Q: What does ML-r²SCAN give for Ag4La3Zn2 (C2/m)?
A: The lowest volume plasmon energy Ep is 10.8 eV.